Properties predicted by machine learning for real and hypothetical materials (not calculations).

Rh2NiGe (space group Fm-3m) by ML-HSE => predicted electronic band gap 0.00 eV
C3H10Cl2N2Pt (space group No. 57) by ML-HSE => predicted electronic band gap 3.43 eV
double perovskite IrMgLa2O6 by ML-HSE => predicted electronic band gap 1.42 eV
Ag2ZnSnTe2Ni2 (space group No. 5) by ML-HSE => predicted electronic band gap 0.00 eV
Fr5AuH4 (space group Immm) by ML-HSE => predicted electronic band gap 2.22 eV
LiIBr2 (space group No. 12) by ML-HSE => predicted electronic band gap 2.16 eV
CuBiO2 (space group No. 15) by ML-DD-RSH-CAM with spin-orbit coupling => predicted electronic band gap 2.71 eV
In2MgGe2 (space group No. 127) by ML-HSE => predicted electronic band gap 0.00 eV